ML estimates for real and hypothetical materials (not calculations).

- ThBaNa2F8 (C2, no. 5), diffusion of interstitial F, ion charge: 2, path: the easiest: ML-r²SCAN on a learned potential's paths migration barrier 0.4 eV
- cubic SrTiO3(110)/rhombohedral Al2O3(01-12) interface: ML-r²SCAN+rVV10 with HSE06 band edges VBO (film − the substrate) 0.2 eV